# Properties predicted by machine learning for possibly hypothetical materials

- Co3Cu2Al9 (P63/mmc), (10-16) surface: ML-DFT-r2SCAN work function 4.35 eV